WSn2GaN (#5) by ML-r2SCAN -> elastic modulus 99 GPa